Estimated by a model fitted to DFT

When Ba on Zr's site next to C on O's site in monoclinic ZrO2 in P21/c is calculated with ML-HSE, the binding energy (positive if they attract) (Ba_Zr(-2) + C_O(-2) → Ba_Zr–C_O(-4)) is -1.47 eV.

When Ba on Si's site next to In on Si's site in ZrSiO4 in I41/amd is calculated with estimated HSE, the binding energy (positive if they attract) (Ba_Si(0) + In_Si(-1) → Ba_Si–In_Si(-1)) is 0.4 eV.

We ran ML-estimated HSE on a Ge–Sn defect pair (GeLa–SnLa) in hexagonal La2O3 and found that its binding energy (positive if they attract) (Ge_La(+1) + Sn_La(+1) → Ge_La–Sn_La(+2)) is 0.32 eV.

We ran ML-HSE on a Li–P defect pair (LiAl–PAl) in alpha-Al2O3 and found that its binding energy (positive if they attract) (Li_Al(-2) + P_Al(0) → Li_Al–P_Al(-2)) is 0.38 eV.

We ran surrogate HSE on Cu on Ga's site next to In on Ga's site in wurtzite GaN in P63mc and found that its binding energy (positive if they attract) (Cu_Ga(-1) + In_Ga(0) → Cu_Ga–In_Ga(-1)) is 0.03 eV.

We ran ML-HSE on a Ga–vacancy defect pair (GaSi–VSi) in 3C-SiC and found that its binding energy (positive if they attract) (Fermi level at the valence band's top) is 0.4 eV.

When Mn at the Ce position next to Zn at the Ce position in ceria (CeO2) in Fm-3m, #225 is calculated with surrogate HSE, the binding energy (positive if they attract) (Mn_Ce(-3) + Zn_Ce(-2) → Mn_Ce–Zn_Ce(-5)) is -0.27 eV.

We ran surrogate HSE on a F–S defect pair (FO–SO) in anatase TiO2 in I41/amd, no. 141 and found that its binding energy (positive if they attract) (Fermi level at the host's own trapped hole's level) is -1.71 eV.

We ran ML-estimated HSE on a Fe–vacancy defect pair (FeAl–VAl) in wurtzite AlN in P63mc, no. 186 and found that its binding energy (positive if they attract) (Fe_Al(0) + v_Al(-1) → Fe_Al–v_Al(-1)) is 0.38 eV.

When a C–La defect pair (CAs–LaGa) in ZB GaAs is calculated with ML-estimated HSE, the binding energy (positive if they attract) (between neutral defects) is 0.39 eV.

When a P–Cr defect pair (P_Ge–Cr_i) in diamond-cubic Ge is calculated with ML-estimated HSE, the binding energy (positive if they attract) (P_Ge(+1) + Cr_i(0) → P_Ge–Cr_i(+1)) is 0.27 eV.

When a B–Mn defect pair (B_Ga–Mn_i) in cubic GaSb is calculated with ML-HSE, the binding energy (positive if they attract) (between neutral defects) is 0.19 eV.

When a W–Na defect pair (W_Hf–Na_i) in baddeleyite-type HfO2 is calculated with ML-HSE, the binding energy (positive if they attract) (W_Hf(+1) + Na_i(+1) → W_Hf–Na_i(+2)) is -0.04 eV.

We ran ML-HSE on Cd on Si's site next to Ti on Si's site in beta-Si3N4 in P63/m and found that its binding energy (positive if they attract) (between neutral defects) is 0.38 eV.

When an As–Zn defect pair (AsGa–ZnGa) in monoclinic Ga2O3 is calculated with estimated HSE, the binding energy (positive if they attract) (Fermi level at mid-gap) is 1.01 eV.

We ran ML-predicted HSE on a Nb–Sr defect pair (NbGe–SrGe) in α-quartz GeO2 and found that its binding energy (positive if they attract) (between neutral defects) is 3.79 eV.

When an Al–Lu defect pair (AlZn–LuZn) in B4 ZnO is calculated with ML-HSE, the binding energy (positive if they attract) (Al_Zn(+1) + Lu_Zn(+1) → Al_Zn–Lu_Zn(+2)) is -0.43 eV.

We ran surrogate HSE on a Be–Fe defect pair (Be_i–Fe_i) in monoclinic ordered Hf0.5Zr0.5O2 in Pc, no. 7 (an ordered alloy) and found that its binding energy (positive if they attract) (Be_i(+2) + Fe_i(+3) → Be_i–Fe_i(+5)) is -0.78 eV.

We ran ML-HSE on an Ag–vacancy defect pair (AgSc–VSc) in C-type Sc2O3 and found that its binding energy (positive if they attract) (Ag_Sc(0) + v_Sc(0) → Ag_Sc–v_Sc(0)) is 1.24 eV.

When a N–Te defect pair (NC–TeC) in cubic C in Fd-3m, no. 227 is calculated with ML-predicted HSE, the binding energy (positive if they attract) (N_C(-1) + Te_C(0) → N_C–Te_C(-1)) is 2.86 eV.

When a Pd–Sb defect pair (PdSi–SbSi) in diamond cubic Si in Fd-3m, no. 227 is calculated with surrogate HSE, the binding energy (positive if they attract) (Pd_Si(-1) + Sb_Si(+1) → Pd_Si–Sb_Si(0)) is 0.56 eV.

We ran ML-predicted HSE on a H–N defect pair (H_i–N_i) in periclase (MgO) and found that its binding energy (positive if they attract) (H_i(+1) + N_i(-1) → H_i–N_i(0)) is 2.19 eV.

When a S–Te defect pair (SO–TeO) in alpha-quartz SiO2 in P3221, no. 154 is calculated with ML-HSE, the binding energy (positive if they attract) (Fermi level at the conduction band's bottom) is 0.69 eV.

When a Lu–vacancy defect pair (LuZn–VTe) in zinc-blende ZnTe is calculated with ML-HSE, the binding energy (positive if they attract) (Lu_Zn(-1) + v_Te(0) → Lu_Zn–v_Te(-1)) is 0.9 eV.